Estimated by a model fitted to DFT

- HfSiO4 (space group I41/amd), Cd on Si's site next to interstitial H: ML-estimated HSE06 (remark: shallow levels aren't counted) (-/0) acceptor level below the conduction band 5.84 eV
- monoclinic HfO2 (space group P2_1/c), defect pair of iron incorporated on the hafnium sublattice and scandium incorporated on the hafnium sublattice: estimated HSE06 (remark: shallow levels aren't counted) (+/2+) double donor level below the conduction band 5.57 eV
- c-In2O3, defect pair of arsenic incorporated on the indium sublattice and silicon incorporated on the oxygen sublattice: ML-HSE06 (remark: shallow levels aren't counted) (6+/8+) transition level below the conduction band 2.05 eV
- ZnO, defect pair of nitrogen incorporated on the oxygen sublattice and sulfur incorporated on the oxygen sublattice: surrogate HSE06 (remark: shallow levels aren't counted) (-/0) acceptor level below the conduction band 0.92 eV
- β-Si3N4 (space group P6_3/m), defect pair of boron incorporated on the silicon sublattice and lithium incorporated on the silicon sublattice: surrogate HSE06 (remark: shallow levels aren't counted) (0/+) donor level below the conduction band 5.46 eV
- GaN, defect pair of niobium incorporated on the gallium sublattice and scandium incorporated on the gallium sublattice: ML-predicted HSE06 (remark: shallow levels aren't counted) (+/2+) double donor level below the conduction band 1.13 eV
- monoclinic ZrO2 (space group P21/c), Sc on Zr's site next to a vacancy of Zr: ML-HSE06 (remark: shallow levels aren't counted) (2-/-) double acceptor level below the conduction band 3.07 eV
- MgO, defect pair of the copper interstitial and the nitrogen interstitial: ML-predicted HSE06 (remark: shallow levels aren't counted) (0/+) donor level below the conduction band 3.52 eV
- C (space group Fd-3m), defect pair of substitutional magnesium and the nickel interstitial: ML-estimated HSE06 (remark: shallow levels aren't counted) (0/+) donor level below the conduction band 3.73 eV
- Si2N2O (space group Cmc21), Ca on Si's site next to Zn on Si's site: surrogate HSE06 (remark: shallow levels aren't counted) (2-/-) double acceptor level below the conduction band 4.32 eV